Formula	Symmetry	System	Method	Remark	Result
MoS$_{2}$ monolayer–Ca$_{0.1}$Mg$_{0.9}$O interface	-	-	ML-r²SCAN with hybrid band edges	a learned potential made the glass; this method failed a lab check	electron barrier 3.04 eV
Y$_{2}$ZnPdO$_{6}$	P2$_{1}$/c, #14	-	ML-DFT-r2SCAN	-	hole mass 2.36 m_e
orthorhombic Ag$_{2}$O$_{3}$(110) on top of rhombohedral Al$_{2}$O$_{3}$(0001), fit 2	-	-	ML-r²SCAN+rVV10	this method failed a lab check	work of separation 1.87 J/m²
Al$_{2}$P	Pmmn, #59	neutral vacancy on the aluminum sublattice, Al-rich	ML-DFT-r2SCAN	-	formation energy 0.08 eV